Task: estimate the ML-r²SCAN result for Ba<sub>2</sub>Pd [Pnma, #62].
Answer: shear modulus of elasticity 7.7 GPa